Surrogate-model predictions

We ran ML-estimated r2SCAN+rVV10 on Fm-3m NiSi2(111) on Im-3m Na(111) and found that its interface separation energy is 1.39 J m-2.